Surrogate-model predictions

## R-3 Mo3Te4(01-12)/Pca21 ZrO2(110) interface
surrogate r²SCAN+rVV10 results
remark: this method failed a lab check: work of separation
work of separation (WoS): 0.7 J/m2

## Immm Nb3B4(001)/Pna21 ZnSiN2(010) interface
surrogate r²SCAN+rVV10 results
remark: this method failed a lab check: work of separation
work of separation (WoS): 2.87 J/m2

## P63/mmc PtSn(10-11)/I41/amd Mo2N(001) interface
surrogate r²SCAN+rVV10 results
work of separation (WoS): 2.78 J/m2

## I4/mcm Ta2Ni(110)/I-4 Ti3Ge(110) interface
surrogate r²SCAN+rVV10 results
work of separation (WoS): 4.26 J/m2

## Fm-3m Pt(100)/Fm-3m YB12(111) interface
surrogate r²SCAN+rVV10 results
work of separation (WoS): 5.15 J/m2

## Pnma Ir2Si(001) on Pnma La2TiO5(001)
surrogate r²SCAN+rVV10 results
remark: this method failed a lab check: work of separation
work of separation (WoS): 2.06 J/m2

## Cmcm BaPd(010)/Fddd TiSi2(111) interface
surrogate r²SCAN+rVV10 results
work of separation (WoS): 1.45 J/m2

## P4/mmm CoPt(101)/Pnma MoO3(100) interface
surrogate r²SCAN+rVV10 results
remark: this method failed a lab check: work of separation
work of separation (WoS): 0.81 J/m2

## I41/amd Mo2N(101)/P42/mnm GeO2(100) interface
surrogate r²SCAN+rVV10 results
remark: this method failed a lab check: work of separation
work of separation (WoS): 2.67 J/m2

## Cmc21 BaMgF4(010) on R-3m TlBiS2(10-14)
surrogate r²SCAN+rVV10 results
work of separation (WoS): 0.51 J/m2

## Al(001) on Sn-ended Zr2SnC(0001) (211 MAX structure)
surrogate r²SCAN+rVV10 results
remark: this method has passed no lab check, and failed one on pairs that react
interfacial cleavage energy: 2 J/m2

## P63/mcm Hf5Ge3(10-10)/Fd-3m ZrMo2(110) interface
surrogate r²SCAN+rVV10 results
work of separation (WoS): 5.63 J/m2

## I4/mmm Ba2SnO4(001)/Pnma Sr2Ge(001) interface
surrogate r²SCAN+rVV10 results
work of separation (WoS): 0.84 J/m2

## Pnma NiGe(101)/Pnma Sb2Se3(101) interface
surrogate r²SCAN+rVV10 results
remark: this method failed a lab check: work of separation
work of separation (WoS): 1.2 J/m2

## P63/mmc Hf(0001)/Pm-3m Ti3AlN(110) interface
surrogate r²SCAN+rVV10 results
work of separation (WoS): 3.85 J/m2

## P4/mmm CoPt(001)/R-3m Sr3P2O8(01-15) interface
surrogate r²SCAN+rVV10 results
remark: this method failed a lab check: work of separation
work of separation (WoS): 1.13 J/m2

## Pm-3m Cu3Au(100)/C2221 Y3TaO7(010) interface
surrogate r²SCAN+rVV10 results
remark: this method failed a lab check: work of separation
work of separation (WoS): 1.03 J/m2

## Pm-3m RbCaF3(100)/Pmc21 AlInN2(100) [wurtzite (11-20)] interface
surrogate r²SCAN+rVV10 results
work of separation (WoS): 1.33 J/m2

## P63/mmc Ta2GaC(0001)/Pnma PtSi(100) interface
surrogate r²SCAN+rVV10 results
work of separation (WoS): 4.36 J/m2

## Pm-3m TbZn(100)/F-43m BeTe(100) interface
surrogate r²SCAN+rVV10 results
remark: this method failed a lab check: work of separation
work of separation (WoS): 2.06 J/m2

## La(001) on C(0001) (graphite structure)
surrogate r²SCAN+rVV10 results
remark: this method failed its lab check
interfacial cleavage energy: 0.88 J/m2

## Fm-3m NaCl(100) on Pnma SrSnO3(010)
surrogate r²SCAN+rVV10 results
work of separation (WoS): 1.17 J/m2

## Pm-3m RuAl(100)/Cmc21 Rb2S3(010) interface
surrogate r²SCAN+rVV10 results
remark: this method failed a lab check: work of separation
work of separation (WoS): 3.36 J/m2

## R-3m BaNiF6(11-20)/I-42d CuAlS2(101) interface
surrogate r²SCAN+rVV10 results
work of separation (WoS): 0.77 J/m2